# Learned estimates of DFT results for materials that may not exist (not simulated directly)

amorphous Si-Al-Ta-O-N (cation ratio Si:Al:Ta = 51:34:15, N/(N+O) = 0.36) by ML-r2SCAN meta-GGA (remark: a learned potential made the glass) → ΔE$_f$ -2.22 eV per atom
amorphous Sb93Ti7 oxynitride with 5% N by ML-r2SCAN meta-GGA (remark: a learned potential made the glass) → ΔE$_f$ -1.67 eV per atom